1. In₀.₂₅Al₀.₂₅Ga₀.₅As/In₀.₅Al₀.₃₁₂₅Ga₀.₁₈₇₅P heterojunction grown on In₀.₇₅Al₀.₂₅P(001): ML-HSE06 + spin-orbit coupling (remark: this method failed a lab check) barrier height for electrons going from In₀.₂₅Al₀.₂₅Ga₀.₅As to In₀.₅Al₀.₃₁₂₅Ga₀.₁₈₇₅P 0.28 eV
2. Al₀.₁₂₅Ga₀.₈₇₅As₀.₆₂₅P₀.₃₇₅/GaAs₁₋ₓPₓ (x = 0.25) heterojunction grown on GaAs(001): ML-HSE06 + spin-orbit coupling (remark: this method failed a lab check) barrier height for electrons going from Al₀.₁₂₅Ga₀.₈₇₅As₀.₆₂₅P₀.₃₇₅ to GaAs₀.₇₅P₀.₂₅ -0.12 eV
3. AlₓGa₁₋ₓSb (x = 0.1875)/AlₓGa₁₋ₓSb (x = 0.75) heterojunction grown on In₀.₉₃₇₅Ga₀.₀₆₂₅Sb(001): ML-HSE06 + spin-orbit coupling (remark: this method failed a lab check) barrier height for electrons going from Al₀.₁₈₇₅Ga₀.₈₁₂₅Sb to Al₀.₇₅Ga₀.₂₅Sb 0.48 eV
4. In0.25Ga0.75As/In0.0625Al0.9375As0.9375P0.0625 on InP(001): ML-HSE06 + spin-orbit coupling (remark: this method failed a lab check) barrier height for electrons going from In₀.₂₅Ga₀.₇₅As to In₀.₀₆₂₅Al₀.₉₃₇₅As₀.₉₃₇₅P₀.₀₆₂₅ 0.57 eV